Machine-learning estimates, not calculations

CoSi(110)/ScTaO₄(110) stack by ML-r²SCAN+rVV10 (remark: this method failed a lab check: work of separation) → work of separation 0.96 J/m²
P63/mmc Ti2GaN(0001) on I-42m NiSi3P4(102) by ML-r²SCAN+rVV10 (remark: this method failed a lab check: work of separation) → work of separation 3.8 J/m²
PdP₂O₆(010)/Cu₂O(110) stack by ML-r²SCAN+rVV10 → work of separation 1.15 J/m²
PdCoO₂(011̄2)/Cr₃C₂(101) stack by ML-r²SCAN+rVV10 → work of separation 3.27 J/m²
Im-3m V(100) on Pnma CaTiO3(100) by ML-r²SCAN+rVV10 (remark: this method failed a lab check: work of separation) → work of separation 2.8 J/m²
PbBr₂(001)/SrHCl(001) stack by ML-r²SCAN+rVV10 → work of separation 0.29 J/m²
TaN(101̄0) (P6̄m2)/TmTl(100) stack by ML-r²SCAN+rVV10 → work of separation 3.09 J/m²
YB₂(112̄0)/MgAl₂O₄(110) stack by ML-r²SCAN+rVV10 (remark: this method failed a lab check: work of separation) → work of separation 2.62 J/m²
RuB₂(210) (ruthenium diboride structure) covered by La(111) by ML-r²SCAN+rVV10 (remark: this method has passed no lab check, and failed one on pairs that react) → work of separation 3.03 J/m²
YGe(010)/Sc₅Si₃(101̄0) stack by ML-r²SCAN+rVV10 → work of separation 2.18 J/m²
GdSb(100)/FeSi(100) stack by ML-r²SCAN+rVV10 (remark: this method failed a lab check: work of separation) → work of separation 2.33 J/m²
PrPt₂(111)/RuB₂(001) stack by ML-r²SCAN+rVV10 → work of separation 4.01 J/m²
CrO₂(110)/InGaAs₂(100) [zincblende (110)] stack by ML-r²SCAN+rVV10 (remark: this method failed a lab check: work of separation) → work of separation 0.84 J/m²
TaSi₂(112̄1) (C40 structure) covered by Mg(0001) by ML-r²SCAN+rVV10 (remark: this method has passed no lab check, and failed one on pairs that react) → work of separation 2.04 J/m²
Nb₂C(100)/NbSb₂(101̄) stack by ML-r²SCAN+rVV10 → work of separation 2.29 J/m²
TaNi₂(001)/TiB(001) stack by ML-r²SCAN+rVV10 → work of separation 5.32 J/m²
WN(0001)/SrO(100) stack by ML-r²SCAN+rVV10 (remark: this method failed a lab check: work of separation) → work of separation 1.51 J/m²
MoC(101̄0)/Hf₅Te₄(100) stack by ML-r²SCAN+rVV10 → work of separation 1.57 J/m²
LaSeF(101̄0)/BeO(101̄0) stack by ML-r²SCAN+rVV10 → work of separation 1.12 J/m²
body-centered cubic W(111)/ZrSi₂(010) stack by ML-r²SCAN+rVV10 → work of separation 4.99 J/m²
Pt₃Te₄(0001)/HfH₂(101) stack by ML-r²SCAN+rVV10 → work of separation 1.07 J/m²
SrAgP(101̄0)/MnO₂(100) stack by ML-r²SCAN+rVV10 → work of separation 1.33 J/m²
Ru(0001)/ZnGeO₃(0001) stack by ML-r²SCAN+rVV10 (remark: this method failed a lab check: work of separation) → work of separation 1.22 J/m²
PdS(110)/Ba₂PbO₄(110) stack by ML-r²SCAN+rVV10 → work of separation 0.76 J/m²